Crystal & Symmetry & Method & n$_{⊥c}$ (λ = 589 nm) \\
\hline
Ca4As2Se & I-42d & ML-r2SCAN+rVV10 shifted to the HSE06 gap & 3.10 \\
SeCPO5 & P3221 & ML-r2SCAN shifted to the HSE06 gap+SOC & 1.83 \\
yttrium oxytelluride & #139 & ML-r2SCAN shifted to the HSE06 gap & 2.87 \\
KNF$_{6}$ & #166 & ML-r2SCAN shifted to the HSE06 gap+SOC & 1.53 \\
Cs$_{2}$Rb$_{2}$Sr$_{2}$Br$_{3}$Cl$_{3}$F$_{2}$ & #107 & ML-r2SCAN+rVV10 shifted to the HSE06 gap & 1.61 \\
BaSr$_{3}$Ca$_{2}$Pu$_{3}$O$_{18}$ & #134 & ML-r2SCAN+U shifted to the HSE06 gap & 2.37 \\
SrZnH$_{4}$ & #88 & ML-r2SCAN shifted to the HSE06 gap & 2.03 \\
BaBe2ZnGe4MoO15 & P42nm & ML-r2SCAN shifted to the HSE06 gap & 1.85 \\
FeGeTaO$_{6}$ & #102 & ML-r2SCAN+U shifted to the HSE06 gap & 2.18 \\
Ba$_{7}$Cl$_{2}$F$_{12}$ & #174 & ML-r2SCAN shifted to the HSE06 gap & 1.62 \\
LaCr(PO4)2 & P-3 & ML-r2SCAN+U shifted to the HSE06 gap & 1.80 \\
DyAsS3 & R3m & ML-r2SCAN shifted to the HSE06 gap & 3.06 \\
Ce2N2Se & I4/mmm & ML-r2SCAN shifted to the HSE06 gap & 4.32 \\
KRbNa2Ti2F12 & P312 & ML-r2SCAN shifted to the HSE06 gap & 1.45 \\
InPb(BF4)Cl2 & P-4m2 & ML-r2SCAN shifted to the HSE06 gap & 1.96 \\
Sr6Bi2Ga12O27 & R3 & ML-r2SCAN shifted to the HSE06 gap+SOC & 1.88 \\
Co$_{30}$RhCrO$_{32}$ & #123 & ML-r2SCAN+U shifted to the HSE06 gap & 2.38 \\
ScGeAsS$_{6}$ & #102 & ML-r2SCAN+U shifted to the HSE06 gap & 3.13 \\
LiInFeF$_{6}$ & #102 & ML-r2SCAN+U shifted to the HSE06 gap & 1.51 \\
K$_{9}$Mg$_{6}$Zn$_{2}$Ge$_{5}$F$_{35}$ & #164 & ML-r2SCAN shifted to the HSE06 gap & 1.56 \\
Ag$_{3}$Mn(AsO$_{4}$)$_{2}$ & #164 & ML-r2SCAN+U shifted to the HSE06 gap & 2.25 \\
K2BaCeF8 & I-4m2 & ML-r2SCAN shifted to the HSE06 gap & 1.54 \\
Hg$_{2}$Ga$_{2}$Se$_{5}$ & #164 & ML-r2SCAN+rVV10 shifted to the HSE06 gap & 3.04 \\
Sr$_{2}$AuO$_{2}$Cl & #166 & ML-r2SCAN shifted to the HSE06 gap+SOC & 2.01 \\